{"compound": "BiOI monolayer/1T-TaSe2 interface", "method": "ML-r2SCAN+rVV10", "unrelaxed work of separation [J/m²]": 0.24}
{"compound": "HfSe2 monolayer/Tl(10-10) interface", "method": "ML-r2SCAN+rVV10", "unrelaxed work of separation [J/m²]": 0.48}
{"compound": "ZrNCl monolayer/Zn(0001) interface", "method": "ML-r2SCAN+rVV10", "unrelaxed work of separation [J/m²]": 0.31}
{"compound": "SnS monolayer/TaS2 interface", "method": "ML-r2SCAN+rVV10", "unrelaxed work of separation [J/m²]": 0.44}
{"compound": "MoTe2 monolayer/Ti2CCl2 interface", "method": "ML-r2SCAN+rVV10", "unrelaxed work of separation [J/m²]": 0.27}
{"compound": "ZrS2 monolayer/Mo(111) interface", "method": "ML-r2SCAN+rVV10", "unrelaxed work of separation [J/m²]": 2.56}
{"compound": "WSi2N4 monolayer/Co(10-10) interface", "method": "ML-r2SCAN+rVV10", "unrelaxed work of separation [J/m²]": 0.54}
{"compound": "WSSe monolayer (S side down)/AuIn2(111) interface", "method": "ML-r2SCAN+rVV10", "unrelaxed work of separation [J/m²]": 0.42}